In place of calculations or measurements, all entries below give a machine-learned model's estimate of what the named method would yield. Some random noise has been added.

For reference, the ML-HSE06 trap binding energy (last interstitial only, all species neutral, positive if trapped) for a dopant-vacancy complex of composition AlV in germanium after capturing the Zr_i defect is 2.30 eV.
The value we adopt for the ML-r2SCAN bulk-to-interface segregation energy of Al substituting for Si in the interfacial region of Re/SiGe(110) (remark: an idealized interface) is about -1.4 eV.
We consider the CoAl(110)/ZrSi(111) interface after the addition of O at an areal density of 11.0 nm^-2 (remark: this method has passed no lab check, and failed one on pairs that react), for which the ML-r2SCAN+rVV10 impurity-modified work of separation is about 1.44 J/m2.
Question: For W on Ga's site next to interstitial H in CuAu-I ordered InGaAs2 (P-4m2, an ordered alloy), what is the binding energy (neutral pair from neutral constituents, isolated defects minus complex) in ML-HSE06? Answer: 1.3 eV.
Going by ML-HSE06, the pair binding energy for neutral defects (> 0 is attractive) for interstitial Au next to interstitial N in HfO2 (Pca21) should be 1.3 eV.
At the ML-r2SCAN+rVV10 level, the relaxed work of separation (cost per unit area of detaching the film, with the impurity on the more favourable face) for Pb(111) bonded to V-terminated V$_2$AlC(0001) with an amount of S equivalent to 1.22 ML in between (remark: this method has passed no lab check, and failed one on pairs that react) is about 0.6 J/m2.
For the bulk-to-interface transfer energy (dopant energy at the best interface site minus that in the semiconductor) of the Al interstitial at the a-Mg$_{0.8}$Al$_{0.2}$O$_{1.1}$/Si(001) interface (remark: an idealized interface; a learned potential made the glass), ML-r2SCAN yields about -2.35 eV.
ML-HSE06 predicts the incremental interstitial binding energy for diamond-cubic Ge containing one Zr atom in an interstitial position attached to a complex of one vacancy and two Al on adjoining lattice sites (remark: all defects neutral) to be 2.9 eV.
For Ni(111) on RuO$_2$(110) with Si at an areal density of 7.7 nm^-2 where the two meet (remark: not checked against measurements), the ML-r2SCAN relaxed separation work (lower of the values for leaving the impurity on the film or on the substrate) is 2.7 J/m2.
If you need the interstitial binding energy (relative to the existing neutral cluster and a distant neutral interstitial, positive if bound) for a single Ti interstitial added to the vacancy-centred ZnV cluster in diamond cubic silicon (Fd-3m), ML-HSE06 gives about 2.8 eV.
If you need the binding energy (positive if they attract) (between neutral defects) for the As_Te–Bi_Te center in cubic zinc telluride, ML-HSE06 gives about 0.6 eV.
With the ML-r2SCAN+rVV10 functional, the relaxed separation energy per unit area for the Ir(111)-on-KCl(001) interface carrying 0.60 ML of C (remark: this method failed a lab check: a work of adhesion's change between two substrates) works out to about 0.61 J/m2.
Modelling a single Sb atom replacing Si placed at the SrGe-on-Si(110) interface (remark: an idealized interface) with ML-r2SCAN, one finds that the solute segregation energy (energy with the dopant at its preferred interface site less that with it in the semiconductor) is -1.8 eV.
System: a single Ru interstitial in the interfacial region of Pt$_2$Sn$_3$/Si(111) (remark: an idealized interface); functional: ML-r2SCAN; minimum segregation energy (interface minus semiconductor interior, at the most favourable site): -1.5 eV.
With the ML-HSE06 functional, the complex binding energy (neutral pair from neutral constituents, energy cost of separating the pair) for a vacancy of Ge next to interstitial Ag in diamond-cubic Ge (Fd-3m) works out to about 2.87 eV.
We report the ML-r2SCAN dopant segregation energy (best interface site relative to the semiconductor interior, negative if the interface is preferred) for an interstitial Cl atom sitting between the Er film and the Si(111) surface (remark: an idealized interface) as -7.0 eV.
